Estimated by a model fitted to DFT

Ibam Ti6Ge5(011) on F-43m BeTe(110) by surrogate r2SCAN+rVV10 (remark: this method failed a lab check: work of separation) => work per unit area to separate the interface into two free surfaces 1.3 J/m²
FeNi3 (100) [Pm-3m] on ZrO2 (100) [Pca21] by surrogate r2SCAN+rVV10 (remark: this method failed a lab check: work of separation) => work per unit area to separate the interface into two free surfaces 2.3 J/m²
TaO2 (101) [P42/mnm] on MgBe2N2 (0001) [P-3m1] by surrogate r2SCAN+rVV10 (remark: this method failed a lab check: work of separation) => work per unit area to separate the interface into two free surfaces 1.3 J/m²
AlAs (110) [F-43m] on SrHfO3 (010) [Pnma] by surrogate r2SCAN+rVV10 => work per unit area to separate the interface into two free surfaces 1.4 J/m²